At the ML-r²SCAN level, MgInAlF₆ (P312) shows a conduction-band effective mass of 0.89 m_0.
At the ML-r²SCAN+U level, FeScTaO₅ (P2₁/c) shows a conduction-band effective mass of 3.4 m_0.
According to ML-r²SCAN+rVV10, C₄H₄KN₃O₅ (P2₁/c) has a conduction-band effective mass of 7.6 m_0.
At the ML-r²SCAN+U level, In₂SnO₅ (C2/c) shows a conduction-band effective mass of 0.205 m_0.
According to ML-r²SCAN+rVV10, ZrNAt (Pmmn) has a conduction-band effective mass of 0.48 m_0.
According to ML-r²SCAN, K₂AlH₄F (P4/mmm) has a conduction-band effective mass of 0.50 m_0.
At the ML-r²SCAN+rVV10 level, Ag₂MgSnSe₄ (I-42m) shows a conduction-band effective mass of 0.108 m_0.
According to ML-HSE06 with spin-orbit coupling where it matters, over all directions, AlGeO3 (P-31m) has a conduction-band effective mass of 0.41 m_0.